# Values estimated by a neural network

We ran ML-HSE06 with spin–orbit coupling on the junction between CdMgS (Cd fraction 0.125) and GaPSb (Sb fraction 0.3125) on a (001) GaAs substrate (remark: this method failed a lab check) and found that its CBO (second layer − the first layer) is -0.06 eV.
We ran ML-HSE06 with spin–orbit coupling on In0.5Ga0.5P/In0.6875Al0.3125P on InP(001) (remark: this method failed a lab check) and found that its CBO (second layer − the first layer) is 0.24 eV.
When Mg0.375Zn0.625O/Al0.25Ga0.75N on In0.125Al0.875N(0001) is calculated with ML-HSE06 with spin–orbit coupling (remark: this method failed a lab check), the CBO (second layer − the first layer) is 0.13 eV.
We ran ML-HSE06 with spin–orbit coupling on the junction between In$_{0.625}$Al$_{0.25}$Ga$_{0.125}$P and AlAsP (P fraction 0.6875) on a (001) GaAs substrate (remark: this method failed a lab check) and found that its CBO (second layer − the first layer) is -0.42 eV.
When the junction between InAlSb (In fraction 0.0625) and AlAsSb (Sb fraction 0.625) on a (001) InAs$_{0.6875}$P$_{0.3125}$ substrate is calculated with ML-HSE06 with spin–orbit coupling (remark: this method failed a lab check), the CBO (second layer − the first layer) is -0.11 eV.
We ran ML-HSE06 with spin–orbit coupling on In0.0625Ga0.9375Sb/In0.3125Ga0.6875As0.75Sb0.25 on GaAs(001) (remark: this method failed a lab check) and found that its CBO (second layer − the first layer) is -0.29 eV.
We ran ML-HSE06 with spin–orbit coupling on the junction between AlGaN (Al fraction 0.6875) and In$_{0.25}$Al$_{0.6875}$Ga$_{0.0625}$N on a (10−10) In$_{0.125}$Ga$_{0.875}$N substrate (remark: this method failed a lab check) and found that its CBO (second layer − the first layer) is -0.60 eV.
When In0.6875Ga0.3125As/MgSe0.6875Te0.3125 on InSb(001) is calculated with ML-HSE06 with spin–orbit coupling (remark: this method failed a lab check), the CBO (second layer − the first layer) is 1.58 eV.
When the junction between In$_{0.125}$Ga$_{0.875}$As$_{0.8125}$Sb$_{0.1875}$ and InAlP (In fraction 0.0625) on a (001) GaAs substrate is calculated with ML-HSE06 with spin–orbit coupling (remark: this method failed a lab check), the CBO (second layer − the first layer) is -0.16 eV.
When the junction between InAlN (In fraction 0.125) and InAlN (In fraction 0.0625) on a (0001) GaN substrate is calculated with ML-HSE06 with spin–orbit coupling (remark: this method failed a lab check), the CBO (second layer − the first layer) is 0.37 eV.
We ran ML-HSE06 with spin–orbit coupling on the junction between MgSTe (Te fraction 0.625) and InP on a (110) InP substrate (remark: this method failed a lab check) and found that its CBO (second layer − the first layer) is -0.92 eV.
We ran ML-HSE06 with spin–orbit coupling on the junction between InGaP (In fraction 0.5) and Zn$_{0.4375}$Cd$_{0.1875}$Mg$_{0.375}$S$_{0.625}$Se$_{0.375}$ on a (001) GaAs substrate (remark: this method failed a lab check) and found that its CBO (second layer − the first layer) is -0.03 eV.